These calculated values have been blurred a little, so none is exact

approximate HSE06 run on silicon, S_Si–V_Si complex carrying total charge +1, unpaired electrons: 1 (remark: The lowest form's or the saddle's largest moves, in the smaller cell and then in HSE06, add up to over 0.8 Å, so HSE06's value is less sure) finished: activation energy for migration (in all three dimensions) = 2.07 eV
approximate r2SCAN run on Al2O3 (space group C2/m), interstitial Mo atoms in the +2 charge state, θ-phase, unpaired electrons: 2 finished: migration barrier (along [0 1 0]) = 1.43 eV
approximate HSE06 run on GeO2 (space group P3121), Hf migration by the interstitial mechanism, α-quartz, charge +2 (remark: The program warned of excitonic_instability at the lowest form or on the highest hop, so an electronic state may not be the lowest; At the highest saddle the closed shell isn't the lowest electronic state) finished: long-range migration barrier (along [0 0 1]) = 2.64 eV
approximate r2SCAN run on TiSi2 (space group Fddd), Co on Ti moving with a neighbouring V_Ti, C54 (remark: The search reached its limit of time before it had tried every likely hop, so a lower path is likelier than usual) finished: migration barrier (along [1 -1 0]) = 4.64 eV
approximate r2SCAN run on BN (space group P63/mmc), +1 state of P_N–V_N pair, hexagonal finished: migration energy (within the (0 0 1) plane) = 5.5 eV
approximate HSE06 run on rock-salt MgO, +4 state of diffusing Sn interstitials finished: migration barrier (in all three dimensions) = 3.04 eV
approximate HSE06 run on Y2O3 (space group Ia-3), B on Y moving with a neighbouring V_Y in the -3 charge state, bixbyite finished: activation energy for migration (in all three dimensions) = 2.73 eV
approximate r2SCAN run on AlN (space group P63mc), carbon migration by the vacancy mechanism, wurtzite, on N's site, paired with a vacancy of N, charge 0 finished: long-range migration barrier (within the (0 0 1) plane) = 4.62 eV
approximate r2SCAN run on SiO2 (space group P3221), Sb_i in charge state -1, α-quartz (remark: r2SCAN's barrier changed by +0.34 eV from the smaller supercell to the larger, so it may not be converged in the cell's size; The lowest form's or the saddle's largest moves, in the smaller cell and then in HSE06, add up to over 0.8 Å, so HSE06's value is less sure) finished: migration barrier (along [0 0 1]) = 0.83 eV
approximate r2SCAN run on Ti (space group P63/mmc), Zn on the Ti site paired with a Ti vacancy, hcp finished: migration barrier (within the (0 0 1) plane) = 0.36 eV
approximate r2SCAN run on zircon, ZrSiO4, F_int with charge +1 (remark: At the highest saddle the closed shell isn't the lowest electronic state) finished: migration enthalpy (along [0 1 0]) = 1.96 eV
approximate HSE06 run on garnet Y3Al5O12, Br atom at an interstitial site with charge -1 (remark: In r2SCAN a form with the displaced host atom further from the guest, or the host further rearranged, lies up to 0.9 eV below the lowest compact form) finished: rate-limiting migration barrier (in all three dimensions) = 1.6 eV
approximate HSE06 run on ZrO2, vacancy-mediated Nb_Zr (V_Zr partner) with charge -3, monoclinic finished: migration barrier (along [0 0 1]) = 2.89 eV
approximate r2SCAN run on diamond, vacancy-mediated Sb_C (V_C partner) [-1] (remark: r2SCAN's barrier changed by -0.91 eV from the smaller supercell to the larger, so it may not be converged in the cell's size) finished: migration barrier (in all three dimensions) = 9.97 eV